Estimates, from a fitted model

Columns: ML-estimated fundamental gap [electron volts]; ML-estimated room-temperature thermal conductivity [W/(m K)]
Cs2Ga0.01Sn0.99Br5.99 = 2.9 0.57
Ge2K4Te5 = 1.7 0.74
monoclinic AlInSe3 (Cc, monoclinic) = 2.3 1.0
Ba0.25Sr0.75TeMo2O9 = 3.1 1.2
orthorhombic Cs2Pt3O4 (Fmmm, orthorhombic) = 1.7 2.9
Mn(BaN)2 = 0.72 1.6
CrAg(SnS3)2 = 1.1 1.1
NaNdAs4O12 = 4.6 2.9